Machine-learning estimates, not calculations

Within ML-estimated r2SCAN+rVV10, the ditantalum silicide (211) (I4/mcm)/nickel monoaluminide (110) (Pm-3m) interface is found to have a work of separation of 3.8 J/m².

the SrSn(001) (Cmcm)/Cu3AsS4(010) (Pmn21) interface was studied in ML-estimated r2SCAN+rVV10 (remark: this method failed a lab check: work of separation), where its work of separation equals 1.5 J/m².

Within ML-estimated r2SCAN+rVV10, the potassium lutetium sulfide (10-14) (R-3m)/Cu2CdSiTe4(110) (I-42m) interface is found to have a work of separation of 0.5 J/m².

Within ML-estimated r2SCAN+rVV10, I4/mmm Hf3Te2(001) on R-3m Sr2NI(10-14) (remark: this method failed a lab check: work of separation) is found to have a work of separation of 0.4 J/m².

P-62m Pd2Si(0001) on P63/mmc Pt2Si3(0001) was studied in ML-estimated r2SCAN+rVV10, where its work of separation equals 3 J/m².

osmium(0001)/Si-ended cobalt monosilicide (111) was studied in ML-estimated r2SCAN+rVV10 (remark: this method has passed no lab check, and failed one on pairs that react), where its work of separation equals 4.2 J/m².

Within ML-estimated r2SCAN+rVV10, the TmMg(110) (Pm-3m)/BaCu2Se2(001) (Pnma) interface (remark: this method failed a lab check: work of separation) is found to have a work of separation of 2.5 J/m².

Pnma Ni2Ge(001) on R-3 ZnTiO3(10-14) was studied in ML-estimated r2SCAN+rVV10 (remark: this method failed a lab check: work of separation), where its work of separation equals 1.6 J/m².

the PmPo(100) (Fm-3m)/PaAs2(001) (P4/nmm) interface was studied in ML-estimated r2SCAN+rVV10, where its work of separation equals 1.1 J/m².

Within ML-estimated r2SCAN+rVV10, the YPt3(100) (Pm-3m)/vanadium(100) (Im-3m) interface is found to have a work of separation of 6.5 J/m².

the silica(101) (I-42d)/CaCd2Sb2(01-11) (P-3m1) interface was studied in ML-estimated r2SCAN+rVV10, where its work of separation equals 2.1 J/m².

Within ML-estimated r2SCAN+rVV10, the niobium gallium carbide (0001) (P63/mmc)/Co2FeAl(110) (Fm-3m) interface is found to have a work of separation of 4.9 J/m².

Within ML-estimated r2SCAN+rVV10, the tin diselenide (0001) (P-3m1)/strontium orthotitanate (001) (I4/mmm) interface is found to have a work of separation of 0.4 J/m².

the ruthenium diboride (001) (Pmmn)/gallium fluoride (10-14) (R-3c) interface was studied in ML-estimated r2SCAN+rVV10 (remark: this method failed a lab check: work of separation), where its work of separation equals 1.1 J/m².

Within ML-estimated r2SCAN+rVV10, I4/mmm Gd2BiO2(101) on P-3m1 MgAl2C2(0001) (remark: this method failed a lab check: work of separation) is found to have a work of separation of 1 J/m².

Within ML-estimated r2SCAN+rVV10, the silica(001) (I-42d)/zinc diphosphide (001) (P43212) interface is found to have a work of separation of 1.8 J/m².

Within ML-estimated r2SCAN+rVV10, the barium zinc fluoride (010) (Cmc21)/cadmium bromide (0001) (P63mc) interface is found to have a work of separation of 0.2 J/m².

Within ML-estimated r2SCAN+rVV10, the tantalum dioxide (110) (P42/mnm)/titanium trialuminide (112) (I4/mmm) interface is found to have a work of separation of 1.9 J/m².

P63/mmc Tl(0001) on R-3m MgAl2Se4(0001) was studied in ML-estimated r2SCAN+rVV10 (remark: this method failed a lab check: work of separation), where its work of separation equals 0.3 J/m².

the magnesium diboride (10-10) (P6/mmm)/tin(101) (I41/amd) interface was studied in ML-estimated r2SCAN+rVV10, where its work of separation equals 2.3 J/m².

Within ML-estimated r2SCAN+rVV10, tantalum(110)/Ti-ended titanium diboride (0001) (remark: this method has passed no lab check, and failed one on pairs that react) is found to have a work of separation of 5.2 J/m².

zinc(0001)/YLF(101) was studied in ML-estimated r2SCAN+rVV10 (remark: this method failed a lab check: a work of adhesion's change between two substrates), where its work of separation equals 0.3 J/m².

the LiPd(10-11) (P-6m2)/zirconium pentatelluride (010) (Cmcm) interface was studied in ML-estimated r2SCAN+rVV10, where its work of separation equals 1.4 J/m².

Within ML-estimated r2SCAN+rVV10, the hafnium nitride (100) (Fm-3m)/tantalum tetratelluride (110) (P4/mcc) interface is found to have a work of separation of 1 J/m².

Within ML-estimated r2SCAN+rVV10, Fm-3m Au(111) on Pbcn Rh2O3(001) (remark: this method failed a lab check: work of separation) is found to have a work of separation of 1.8 J/m².

Within ML-estimated r2SCAN+rVV10, the dinickel silicide (001) (Pnma)/potassium chloride (110) (Fm-3m) interface (remark: this method failed a lab check: work of separation) is found to have a work of separation of 0.6 J/m².

the praseodymium oxytelluride (101) (I4/mmm)/indium monosulfide (100) (Pnnm) interface was studied in ML-estimated r2SCAN+rVV10, where its work of separation equals 0.5 J/m².

Within ML-estimated r2SCAN+rVV10, the cadmium silicon arsenide (110) (I-42d)/potassium azide (112) (I4/mcm) interface is found to have a work of separation of 0.4 J/m².

the titanium aluminide (001) (P4/mmm)/PdP2O6(210) (Pmna) interface was studied in ML-estimated r2SCAN+rVV10 (remark: this method failed a lab check: work of separation), where its work of separation equals 4 J/m².

the copper disulfide (110) (Pa-3)/Hf3Al3C5(0001) (P63/mmc) interface was studied in ML-estimated r2SCAN+rVV10, where its work of separation equals 2.8 J/m².

Pm-3m HfIr3(110) on Pm-3n Nb3Au(100) was studied in ML-estimated r2SCAN+rVV10, where its work of separation equals 5.5 J/m².

Within ML-estimated r2SCAN+rVV10, the magnesium(10-10) (P63/mmc)/Zr5Ge3(0001) (P63/mcm) interface is found to have a work of separation of 1.9 J/m².